Crystal & Symmetry & Case & Method & Remark & Result \\
\hline
VRh in contact with 4H-SiC (0001) & - & - & ML-r2SCAN & - & γ_int 0.56 J m-2 \\
CoV in contact with a-SiO2 & - & - & ML-r2SCAN & a learned potential made the glass & work of separation W_sep without relaxation 1.54 J m-2 \\
tetragonal ZrTi3In4Sb2C3 & I4mm, No. 107 & - & ML-r2SCAN & - & bulk modulus B 91 GPa \\
Nb (110)/V2O5 (001) (shcherbinaite structure) interface & - & - & ML-r2SCAN+rVV10 & this method failed a lab check & work of separation 3.77 J m-2 \\
cubic Ag2MgO4 & Fd-3m, No. 227 & neutral magnesium-site vacancy (VMg), Mg-rich & ML-r2SCAN & - & formation energy E_f 8.32 eV \\
rhombohedral Y17B36Sb & R-3m, No. 166 & (01-12) surface & ML-r2SCAN & - & specific surface energy 1.84 J m-2 \\
amorphous Al0.37Hf0.36Zr0.17Mg0.1O0.875N0.56 & - & - & ML-r2SCAN+rVV10 & a learned potential made the glass & formation energy per atom (E_form) -2.65 eV/atom \\
amorphous 70.5SiO2-13.6Y2O3-15.9MgO (mol%) & - & - & an ML model of a learned potential & - & mass density ρm 3.08 g/cc \\
triclinic C18H14Se2Ir2 & P-1, No. 2 & - & ML-r2SCAN+rVV10 & - & me* 3.2 m₀ \\
Ru3P4 & P-3m1 & - & ML-HSE06 & - & predicted band-gap energy 0.00 eV \\
Re (0001)/NbSi2 (11−21) (C40 structure) interface & - & - & ML-r2SCAN+rVV10 & this method failed a lab check & work of separation 4.62 J m-2 \\
orthorhombic Mg28ScSe9S21 & Pmn21, No. 31 & - & ML-HSEsol & without LO-TO splitting & highest optical phonon frequency at Γ 407 cm-1 \\
Cu3Au (111)/ZrSi (210) (FeB structure) interface & - & - & ML-r2SCAN+rVV10 & this method failed a lab check & work of separation 2.77 J m-2 \\
CaLaAuIn & F-43m & - & ML-r2SCAN & - & G 18.3 GPa \\
tetragonal gallium & I4/mmm, No. 139 & isolated Co impurity & ML-r2SCAN & - & solution energy referenced to the solute's elemental chemical potential 0.36 eV \\
Ga4SnAs2Te & I-42m & - & ML-r2SCAN and r2SCAN+rVV10 & - & optical permittivity ε_opt 14.0 \\
orthorhombic Pd3CuGa & Cmcm, No. 63 & (010) surface & ML-PBEsol & - & specific surface energy 1.66 J m-2 \\
cubic Ba3Ca9Eu6Ag4Pt3 & Pm-3m, No. 221 & - & ML-r2SCAN & - & ωp 1.67 eV \\
Hg0.25Zn0.75S/Al0.5Ga0.5As0.9375Sb0.0625 heterojunction grown on InP(001) & - & - & ML-HSE06+SOC & this method failed a lab check & Ec(second layer) - Ec(first layer) 0.59 eV \\
tetragonal Ti4CuAu2C & P4/nmm, No. 129 & neutral titanium-site vacancy (VTi), Ti-rich & ML-r2SCAN & - & formation energy E_f 2.85 eV \\
amorphous Mo61Ni22Si12Co5 & - & - & ML-r2SCAN & a learned potential made the glass; the modulus is about 15% above a fully relaxed glass's & Young's modulus 180 GPa \\
tetragonal LaCaSbO & P4/nmm, No. 129 & pair of Sb_Ca and Ca_Sb antisite defects, charge: 0 & ML-r2SCAN & - & site-exchange energy for two neighboring atoms 6.69 eV \\
Sb(0001) on Ti2N(111) (anti-rutile structure) & - & - & ML-r2SCAN+rVV10 & this method failed a lab check & work of separation 1.31 J m-2 \\
monolayer Sb2Te3 on TiN(100) & - & - & ML-r2SCAN+rVV10 with HSE06 band edges & this method failed a lab check & n-type Schottky barrier -0.45 eV \\
film of P-3m1 SrMg2N2 (0001) on R-3c Ba3W2O9 (01-12) & - & - & ML-r2SCAN+rVV10 with HSE06 band edges & - & Ev(film) - Ev(substrate) 3.38 eV \\
Fe (110)/IrO2 (110) (rutile structure) interface & - & - & ML-r2SCAN+rVV10 & this method failed a lab check & work of separation 3.59 J m-2 \\
Sr3ZnCoO6 & P-1 & - & ML-r2SCAN+U & - & me* 15.8 m₀ \\
monoclinic Sr5Al2Si3O14 & C2/c, No. 15 & (010) surface, from the bulk band edges & ML-HSE06 & - & ionization energy 5.17 eV \\
SiO2/HfO2 (amorphous, oxide dipole layer with Na/Ge = 75/25) & - & - & ML-r2SCAN & a learned potential made the glass; this method failed a lab check; the HfO2 is largely crystalline & threshold voltage shift ΔVth -1.225 V \\
PtBi on ZnO(10-10) & - & - & ML-r2SCAN with HSE06 band edges & this method failed a lab check & n-type Schottky barrier 0.16 eV \\
BiSbO4 & P21/c & (010) surface, from the bulk band edges & ML-r2SCAN & - & ionization energy 6.63 eV \\
rhombohedral Na3MnCr3S8 & R-3m, No. 166 & - & ML-r2SCAN & without LO-TO splitting & highest optical phonon frequency at Γ 344 cm-1 \\